Surrogate-model predictions

- 3C-CSi, vacancy-mediated Cl diffusion on the Si sublattice, q=0: ML-DFT-r2SCAN migration barrier 4.54 eV
- zincblende GeSi (F-43m, no. 216), complex of an interstitial Cu atom and Cd substituting for Si, ordered alloy: ML-estimated DFT-HSE06 association energy (energy released on pairing) for EF = Ev + Eg/2 0.93 eV
- monoclinic HfO2, complex of Sr substituting for Hf and Ba substituting for Hf: ML-predicted DFT-HSE06 association energy (energy released on pairing) for n-type limit, EF = Ec -0.38 eV
- bcc Nb, migration of the He interstitial: estimated DFT-r2SCAN migration barrier 0.16 eV
- rocksalt MgO, vacancy-mediated La diffusion on the Mg sublattice, q=-1: ML-predicted DFT-r2SCAN migration barrier 2.93 eV
- bixbyite O3Sc2, complex of Se substituting for O and C substituting for O: surrogate DFT-HSE06 (remark: shallow levels aren't counted) charge-state transition level (2+/4+) referenced to the VBM 2.67 eV
- zincblende TeZn, complex of Na substituting for Zn and F substituting for Te: ML-predicted DFT-HSE06 association energy (energy released on pairing) for neutral pair from neutral constituents 3.07 eV
- wurtzite BeO (P6_3mc, no. 186), complex of In substituting for Be and Cu substituting for Be: ML-DFT-HSE06 association energy (energy released on pairing) for n-type limit, EF = Ec -0.36 eV
- AlN (P63mc), Y migration by the interstitial mechanism, wurtzite, charge +3: ML-estimated DFT-HSE06 migration barrier 1.65 eV
- hexagonal La2O3, complex of Nb substituting for La and C substituting for La: ML-predicted DFT-HSE06 (remark: shallow levels aren't counted) charge-state transition level (5-/4-) referenced to the VBM 4.51 eV
- tetragonal OSn, migration of the Te interstitial, q=0: surrogate DFT-HSE06 migration barrier 0.71 eV
- ZrO2 (P21/c), Be migration by the vacancy mechanism, monoclinic, on Zr's site, paired with a vacancy of Zr, charge -6: surrogate DFT-HSE06 migration barrier 1.86 eV
- c-BN, complex of Ti substituting for B and I substituting for N: estimated DFT-HSE06 (remark: shallow levels aren't counted) charge-state transition level (+/2+) under the CBM 2.75 eV
- zincblende AsGa, complex of P substituting for As and an As antisite on the Ga site: surrogate DFT-HSE06 (remark: shallow levels aren't counted) charge-state transition level (+/2+) referenced to the VBM 0.25 eV
- zincblende InP (F-43m, no. 216), complex of Li substituting for In and Ga substituting for In: ML-estimated DFT-HSE06 association energy (energy released on pairing) for Ga_In^0 + Li_In^- → (Ga_In-Li_In)^- 0.05 eV
- fluorite CaF2, complex of Mo substituting for Ca and Cd substituting for Ca: ML-estimated DFT-HSE06 association energy (energy released on pairing) for Cd_Ca^0 + Mo_Ca^+ → (Cd_Ca-Mo_Ca)^+ 0.19 eV